- Pt₃Co₄Ga₂Zr₃Se₁₁ (P2₁3): ML-r2SCAN electrical resistivity at 300 K 132 micro-ohm cm
- ordered In₀.₅GaAl₀.₅O₃ (Pmma), Rb_{In}: ML-HSE06 (remark: further charges may be stable) (+/0) CTL above the VBM 0.69 eV
- Dy2MgMnO6 (P21/c), at 300 K: ML-r2SCAN+U k_L (no isotope scattering) 6.8 W/m-K
- CaRb₆F₈ (Fm3̄m), (331) face: ML-r2SCAN valence band maximum below the vacuum level 5.79 eV